{"compound": "MgIr2–Ga2AsSb(110) interface", "method": "ML-r2SCAN with HSE06 band edges", "remark": "this method failed a lab check", "ΦBn [eV]": 0.1}
{"compound": "YGe–ZnS(110) interface", "method": "ML-r2SCAN with HSE06 band edges", "remark": "this method failed a lab check", "ΦBn [eV]": 1.0}
{"compound": "Ti2As on 4H-SiC(0001)", "method": "ML-r2SCAN with HSE06 band edges", "remark": "this method failed a lab check", "ΦBn [eV]": 1.0}
{"compound": "YRh5–InAlP2(001) interface", "method": "ML-r2SCAN with HSE06 band edges", "remark": "this method failed a lab check", "ΦBn [eV]": 1.0}
{"compound": "Rh2Si–GaN(000-1) interface", "method": "ML-r2SCAN with HSE06 band edges", "remark": "this method failed a lab check", "ΦBn [eV]": 1.1}
{"compound": "HfMo2–Ge(110) interface", "method": "ML-r2SCAN with HSE06 band edges", "remark": "this method failed a lab check", "ΦBn [eV]": 0.5}
{"compound": "ScPd2Ga–Ge(110) interface", "method": "ML-r2SCAN with HSE06 band edges", "remark": "this method failed a lab check", "ΦBn [eV]": 0.4}
{"compound": "RhTe on AlGaN2(0001)", "method": "ML-r2SCAN with HSE06 band edges", "remark": "this method failed a lab check", "ΦBn [eV]": 1.0}
{"compound": "Ta2Ni–SiGe(110) interface", "method": "ML-r2SCAN with HSE06 band edges", "remark": "this method failed a lab check", "ΦBn [eV]": 0.6}
{"compound": "V3Ge on GaAs(110)", "method": "ML-r2SCAN with HSE06 band edges", "remark": "this method failed a lab check", "ΦBn [eV]": 0.6}
{"compound": "ZrNi3–F-terminated diamond(111) interface", "method": "ML-r2SCAN with HSE06 band edges", "remark": "this method failed a lab check", "ΦBn [eV]": 0.7}
{"compound": "BeCu–InP(001) interface", "method": "ML-r2SCAN with HSE06 band edges", "remark": "this method failed a lab check", "ΦBn [eV]": 0.3}
{"compound": "TaIr on H-terminated diamond(001)", "method": "ML-r2SCAN with HSE06 band edges", "remark": "this method failed a lab check", "ΦBn [eV]": 4.6}
{"compound": "TiPt3–β-Ga2O3(100) interface", "method": "ML-r2SCAN with HSE06 band edges", "remark": "this method failed a lab check", "ΦBn [eV]": 0.6}
{"compound": "Zr2Pd–3C-SiC(110) interface", "method": "ML-r2SCAN with HSE06 band edges", "remark": "this method failed a lab check", "ΦBn [eV]": 0.4}
{"compound": "NbCo2Ga–Si(001) interface, with segregated P", "method": "ML-r2SCAN with HSE06 band edges", "remark": "this method failed a lab check", "ΦBn [eV]": 0.4}
{"compound": "PdGa–AlGaAs2(001) interface", "method": "ML-r2SCAN with HSE06 band edges", "remark": "this method failed a lab check", "ΦBn [eV]": 1.0}
{"compound": "TiSb on GaSb(110)", "method": "ML-r2SCAN with HSE06 band edges", "remark": "this method failed a lab check", "ΦBn [eV]": 0.3}
{"compound": "ZrIr2 on H-terminated diamond(111)", "method": "ML-r2SCAN with HSE06 band edges", "remark": "this method failed a lab check", "ΦBn [eV]": 4.1}
{"compound": "TiCr2–ZnO(10-10) interface", "method": "ML-r2SCAN with HSE06 band edges", "remark": "this method failed a lab check", "ΦBn [eV]": -0.1}
{"compound": "Ta2Se–BAs(001) interface", "method": "ML-r2SCAN with HSE06 band edges", "remark": "this method failed a lab check", "ΦBn [eV]": 1.3}
{"compound": "Ni2Ga3–InGaAs2(001) interface", "method": "ML-r2SCAN with HSE06 band edges", "remark": "this method failed a lab check", "ΦBn [eV]": 0.0}
{"compound": "Ti5Sn3–InGaP2(001) interface", "method": "ML-r2SCAN with HSE06 band edges", "remark": "this method failed a lab check", "ΦBn [eV]": 0.8}
{"compound": "VRh3 on c-BN(110)", "method": "ML-r2SCAN with HSE06 band edges", "remark": "this method failed a lab check", "ΦBn [eV]": 3.1}
{"compound": "PtIn2–3C-SiC(001) interface", "method": "ML-r2SCAN with HSE06 band edges", "remark": "this method failed a lab check", "ΦBn [eV]": 0.8}
{"compound": "ScRh3–4H-SiC(000-1) interface", "method": "ML-r2SCAN with HSE06 band edges", "remark": "this method failed a lab check", "ΦBn [eV]": 1.1}
{"compound": "Ta5Sb4–AlGaN2(000-1) interface", "method": "ML-r2SCAN with HSE06 band edges", "remark": "this method failed a lab check", "ΦBn [eV]": 1.9}
{"compound": "Nb4N5–α-Ga2O3(0001) interface", "method": "ML-r2SCAN with HSE06 band edges", "remark": "this method failed a lab check", "ΦBn [eV]": 0.7}
{"compound": "NbB–α-Ga2O3(0001) interface", "method": "ML-r2SCAN with HSE06 band edges", "remark": "this method failed a lab check", "ΦBn [eV]": 0.3}
{"compound": "HfW2–InGaP2(001) interface", "method": "ML-r2SCAN with HSE06 band edges", "remark": "this method failed a lab check", "ΦBn [eV]": 0.7}
{"compound": "Nb5Si3–BeTe(001) interface", "method": "ML-r2SCAN with HSE06 band edges", "remark": "this method failed a lab check", "ΦBn [eV]": 1.9}
{"compound": "Ta2Co–AlGaN2(0001) interface", "method": "ML-r2SCAN with HSE06 band edges", "remark": "this method failed a lab check", "ΦBn [eV]": 1.1}